Machine-learning estimates, not calculations

- NiSi2(110) (Fm-3m) on top of VTc(110) (Pm-3m): ML-estimated r²SCAN+rVV10 W_sep 4.27 J/m²
- GdAlO3(100) (Pnma) on top of C(110) (Fd-3m): ML-estimated r²SCAN+rVV10 W_sep 1.68 J/m²
- V(110) (Im-3m) on top of CuInTe2(110) (I-42d): ML-estimated r²SCAN+rVV10 (remark: this method failed a lab check: work of separation) W_sep 2.23 J/m²
- TiSi2(021) (Cmcm) on top of TiAlN2(001) (P4/mmm) [rock salt (100)]: ML-estimated r²SCAN+rVV10 W_sep 2.13 J/m²